# Output of a DFT surrogate for materials that may not exist

ML-r²SCAN predicts that Y18In27Ga2O3 (P4/nmm) has an estimated E_gap of 0.00 eV.
ML-r2SCAN+U predicts that F5NiSc (P2_12_12, no. 18) has an estimated E_gap of 5.15 eV.
ML-r²SCAN gives N4Na2NbP (I-4, no. 82) an estimated E_gap of 2.96 eV.
ML-r2SCAN0 predicts that Cu3Ga2O12Rh2Y (Pn-3, no. 201) has an estimated E_gap of 2.09 eV.
ML-r²SCAN predicts that La4NiPd3 (Pmm2, no. 25) has an estimated E_gap of 0.00 eV.
ML-r²SCAN gives PtRuZr4 (Cmmm, no. 65) an estimated E_gap of 0.00 eV.
ML-r²SCAN predicts that YSb2O4I (P4212) has an estimated E_gap of 1.98 eV.
ML-r²SCAN gives Ca2Ge4Pd4Y (Immm, no. 71) an estimated E_gap of 0.00 eV.
ML-r²SCAN gives F9LiRb3Zn2 (P-3m1, no. 164) an estimated E_gap of 0.00 eV.
ML-r²SCAN predicts that Zr7Al11 (P-4) has an estimated E_gap of 0.00 eV.
ML-rev-vdW-DF2 predicts that Cu2Te2AuSe4 (R-3m) has an estimated E_gap of 0.00 eV.
ML-r2SCAN+U predicts that Co2Ge3SiO8 (R-3m) has an estimated E_gap of 2.43 eV.
ML-r²SCAN predicts that As2BaO8Sr2 (R-3m, no. 166) has an estimated E_gap of 5.14 eV.
ML-r²SCAN gives CoGa6Rh5 (Immm, no. 71) an estimated E_gap of 0.00 eV.
ML-r²SCAN predicts that CaNb5O13 (Pbcm, no. 57) has an estimated E_gap of 0.00 eV.
ML-r2SCAN+U predicts that CaV4O6 (Cmcm) has an estimated E_gap of 0.29 eV.